Estimated by a model fitted to DFT

{"compound": "4H-silicon carbide", "space_group": "P63mc", "system": "diffusion of C-site Re via C vacancies, q=-1", "method": "ML-estimated DFT-r2SCAN", "migration barrier [eV]": 4.11}
{"compound": "monoclinic hafnium oxide", "space_group": "P21/c", "system": "C at the Hf position adjacent to W at the Hf position (C_{Hf}–W_{Hf})", "method": "ML-DFT-HSE06", "remark": "shallow levels aren't counted", "trap depth Ec − Et (+2/+1) [eV]": 2.64}
{"compound": "monoclinic zirconia", "space_group": "P21/c", "system": "interstitial As diffusion, q=+3", "method": "surrogate DFT-r2SCAN", "migration barrier [eV]": 3.06}
{"compound": "cubic yttrium oxide", "space_group": "Ia-3", "system": "Al at the Y position adjacent to Mo at the Y position (Al_{Y}–Mo_{Y})", "method": "estimated DFT-HSE06", "complex binding energy (neutral pair from neutral constituents, energy released on pairing) [eV]": 0.32}
{"compound": "zircon-type hafnium silicate", "system": "Fe at an interstitial site adjacent to Ni at an interstitial site (Fe_{i}–Ni_{i})", "method": "estimated DFT-HSE06", "remark": "shallow levels aren't counted", "trap level Et − Ev (+1/0) [eV]": 4.19}
{"compound": "diamond cubic silicon", "system": "substitutional Pd dopant adjacent to Fe at an interstitial site (Pd_{Si}–Fe_{i})", "method": "surrogate DFT-HSE06", "remark": "shallow levels aren't counted", "trap level Et − Ev (+1/0) [eV]": 0.46}
{"compound": "InGaZnO4", "space_group": "P2/m", "system": "Mg on In's site next to P on O's site, an ordered alloy", "method": "ML-predicted DFT-HSE06", "remark": "shallow levels aren't counted", "trap level Et − Ev (+2/0) [eV]": 1.99}
{"compound": "CuAu-I ordered InGaAs2", "system": "W at the Ga position adjacent to a Ga vacancy defect (W_{Ga}–Vac_{Ga}), ordered mixed crystal", "method": "ML-predicted DFT-HSE06", "complex binding energy (neutral pair from neutral constituents, energy released on pairing) [eV]": 1.62}
{"compound": "wurtzite aluminum nitride", "space_group": "P63mc", "system": "Li at the Al position adjacent to Mn at the Al position (Li_{Al}–Mn_{Al})", "method": "ML-estimated DFT-HSE06", "remark": "shallow levels aren't counted", "trap level Et − Ev (0/-1) [eV]": 1.74}
{"compound": "C", "space_group": "Fd-3m", "system": "Fe migration by the interstitial mechanism, diamond-cubic, charge +1", "method": "estimated DFT-r2SCAN", "migration barrier [eV]": 1.21}
{"compound": "alpha-quartz silica", "space_group": "P3221", "system": "Re at the Si position adjacent to H at an interstitial site (Re_{Si}–H_{i})", "method": "surrogate DFT-HSE06", "remark": "shallow levels aren't counted", "trap level Et − Ev (+3/+2) [eV]": 1.01}
{"compound": "zincblende indium phosphide", "space_group": "F-43m", "system": "Sr at the In position adjacent to C at an interstitial site (Sr_{In}–C_{i})", "method": "estimated DFT-HSE06", "remark": "shallow levels aren't counted", "trap level Et − Ev (+1/0) [eV]": 0.83}
{"compound": "A-lanthanum oxide", "system": "C at the O position adjacent to Co at an interstitial site (C_{O}–Co_{i})", "method": "surrogate DFT-HSE06", "remark": "shallow levels aren't counted", "trap level Et − Ev (+1/0) [eV]": 3.24}
{"compound": "HfZrO4", "space_group": "Pc", "system": "Be on Zr's site next to F on O's site, an ordered alloy", "method": "surrogate DFT-HSE06", "remark": "shallow levels aren't counted", "trap level Et − Ev (+1/-1) [eV]": 1.13}
{"compound": "theta-alumina", "system": "Ta at the Al position adjacent to Ta at the Al position (Ta_{Al}–Ta_{Al})", "method": "ML-DFT-HSE06", "remark": "shallow levels aren't counted", "trap level Et − Ev (+1/0) [eV]": 4.96}
{"compound": "zincblende gallium phosphide", "space_group": "F-43m", "system": "N at the P position adjacent to Zr at the Ga position (N_{P}–Zr_{Ga})", "method": "ML-predicted DFT-HSE06", "remark": "shallow levels aren't counted", "trap level Et − Ev (0/-1) [eV]": 1.95}
{"compound": "zinc-blende ZnSe", "space_group": "F-43m", "system": "Ti on Zn's site next to interstitial Cu", "method": "estimated DFT-HSE06", "complex binding energy (neutral pair from neutral constituents, energy released on pairing) [eV]": 0.41}
{"compound": "zincblende zinc sulfide", "space_group": "F-43m", "system": "interstitial As diffusion, q=-1", "method": "ML-DFT-HSE06", "migration barrier [eV]": 0.87}
{"compound": "sphalerite-type cadmium telluride", "system": "F at the Te position adjacent to In at the Cd position (F_{Te}–In_{Cd})", "method": "ML-DFT-HSE06", "complex binding energy (F_{Te}′ + In_{Cd}^• → (F_{Te}–In_{Cd})^×, energy released on pairing) [eV]": 0.75}
{"compound": "wurtzite gallium nitride", "space_group": "P63mc", "system": "Hf at the Ga position adjacent to a Ga vacancy defect (Hf_{Ga}–Vac_{Ga})", "method": "ML-DFT-HSE06", "remark": "shallow levels aren't counted", "trap level Et − Ev (-1/-2) [eV]": 1.83}
{"compound": "alpha-tin monoxide", "system": "Cd at the Sn position adjacent to Cu at the Sn position (Cd_{Sn}–Cu_{Sn})", "method": "estimated DFT-HSE06", "complex binding energy (Cd_{Sn}^× + Cu_{Sn}′ → (Cd_{Sn}–Cu_{Sn})′, energy released on pairing) [eV]": 0.22}
{"compound": "zincblende SiGe", "system": "Be at the Ge position adjacent to Mg at the Si position (Be_{Ge}–Mg_{Si}), ordered mixed crystal", "method": "ML-predicted DFT-HSE06", "remark": "shallow levels aren't counted", "trap level Et − Ev (-2/-3) [eV]": 1.04}
{"compound": "diamond-cubic germanium", "space_group": "Fd-3m", "system": "substitutional Si dopant adjacent to Be at an interstitial site (Si_{Ge}–Be_{i})", "method": "ML-DFT-HSE06", "remark": "shallow levels aren't counted", "trap level Et − Ev (+2/0) [eV]": 0.24}
{"compound": "TiC", "space_group": "Fm-3m", "system": "Pd migration by the vacancy mechanism, rock-salt, on Ti's site, paired with a vacancy of Ti", "method": "surrogate DFT-r2SCAN", "migration barrier [eV]": 4.92}